Estimates, from a fitted model

# ML-estimated volume per atom [Å³]; ML-estimated coefficient of linear thermal expansion [10⁻⁶/K]; ML-estimated volume modulus [GPa]; ML-estimated highest zone-center phonon frequency [cm⁻¹]; ML-estimated shear modulus [GPa]
Cd0.27Mg0.73Te, 33, 4.6, 39.2, 267, 12.7
CeLi6N9O27, 11.7, 28.4, 23.2, 1561, 12.0
LiAg2F6 (P42nm, #102), 12.9, 23.2, 34.9, 568, 16.2
SrCdGaF7 (C2/c, #15), 13.7, 15.3, 62, 570, 26.6
ZnSi6O2N4H4, 12.6, 9.0, 48.8, 2087, 35.0
CoMoH8Pd2Cl2O4, 11.7, 17.1, 35.0, 2550, 14.5
Na2Mg2S3O12, 11.6, 17.6, 57, 1289, 36.0
Ag3MnF12, 14.1, 25.4, 24.7, 641, 9.9